Estimated by a model fitted to DFT

estimated r2SCAN gives O diffusing interstitially in AlAs (neutral charge state) a migration barrier of 2.06 eV. surrogate r2SCAN gives migration of the S_O–V_O pair in wurtzite BeO (2+ charge state) a migration barrier of 2.66 eV. ML-predicted r2SCAN gives Mo diffusing interstitially in fluorite-type CaF2 (3+ charge state) a migration barrier of 2.52 eV. surrogate r2SCAN gives Sb diffusing interstitially in Si (1- charge state) a migration barrier of 0.86 eV. surrogate r2SCAN gives migration of the Au_Ir–V_Ir pair in Ir a migration barrier of 2.51 eV. ML-predicted r2SCAN gives Zn migration by the interstitial mechanism in Ga2O3 in C2/m (β-phase, charge 0) a migration barrier of 0.43 eV. ML-r2SCAN predicts that C diffusing interstitially in ZnTe (2- charge state) has a migration barrier of 0.77 eV. ML-estimated r2SCAN predicts that Se migration by the interstitial mechanism in SrTiO3 in I4/mcm (tetragonal, charge +2) has a migration barrier of 1.09 eV. ML-HSE06 gives migration of the O_C–V_C pair in 3C-SiC (neutral charge state) a migration barrier of 4.06 eV. estimated r2SCAN predicts that Co diffusing interstitially in bixbyite In2O3 (1+ charge state) has a migration barrier of 0.92 eV. surrogate r2SCAN gives As diffusing interstitially in zinc-blende ZnS (1+ charge state) a migration barrier of 0.82 eV. estimated HSE06 predicts that Y diffusing interstitially in zircon-type HfSiO4 (3+ charge state) has a migration barrier of 1.15 eV.